{"compound": "Zr₂SbO₃", "space_group": "P4/nmm, No. 129", "method": "ML-r2SCAN", "imaginary dielectric function ε2 (interband only) at 5 eV": 5.57}
{"compound": "Y₄IrP₂Se", "space_group": "P2/m, No. 10", "method": "ML-r2SCAN", "imaginary dielectric function ε2 (interband only) at 5 eV": 8.8}